Compound, Symmetry, Functional, Result
Mg14ScMn4Al4CoO28, I4mm, ML-HSE06 hybrid DFT, electronic permittivity 3.49
manganese thiochromite, No. 12, ML-r2SCAN meta-GGA, electronic permittivity by r2SCAN 9.3
Cs2RbLuCl6, No. 43, ML-r2SCAN meta-GGA, electronic permittivity by r2SCAN 2.48
W16Te31, No. 160, ML-r2SCAN meta-GGA, electronic permittivity by r2SCAN 14.3
KNa3N3ClO12, P-1, ML-r2SCAN meta-GGA, electronic permittivity 2.19
BaHfWO6, Cmmm, ML-r2SCAN meta-GGA, electronic permittivity by r2SCAN 4.13
Pb2ZrTiO8, No. 13, ML-HSE06 hybrid DFT, electronic permittivity 5.31
BeCa4O5, No. 36, ML-r2SCANh, electronic permittivity 3.24
cadmium cyanamide, No. 166, ML-r2SCAN meta-GGA, electronic permittivity by r2SCAN 4.27
Sr5Er2Al2ZrO13, No. 2, ML-HSE06 hybrid DFT, electronic permittivity 3.49
AsS2, No. 4, ML-r2SCAN meta-GGA, electronic permittivity 7.23
Ba8Fe7GaSi4O28, No. 3, ML-HSE06 hybrid DFT, electronic permittivity 3.50
MnHfF6, No. 71, ML-PBEsol+U, electronic permittivity 2.10
BaMgO2, No. 14, ML-HSE06 hybrid DFT, electronic permittivity 3.31
Y16S21O3, Pm, ML-r2SCAN meta-GGA, electronic permittivity 6.21
La2SrGeO6, No. 14, ML-HSE06 hybrid DFT, electronic permittivity 3.95